Output of a DFT surrogate for possibly hypothetical materials.

We ran ML-r2SCAN+rVV10 on bilayer SrP2F12 (remark: this method failed a lab check) and found that its separation energy per unit area is 0.203 J m⁻².